Machine-learning estimates for materials that may not exist (not first-principles results).

According to ML-r2SCAN, BiAlNi2Hf2 (I-42d, #122) has a highest polar longitudinal frequency of 302 cm-1.
According to ML-r²SCAN and r²SCAN+rVV10, TlLaSrTe2Se (P-3, #147) has a highest polar longitudinal frequency of 178 cm-1.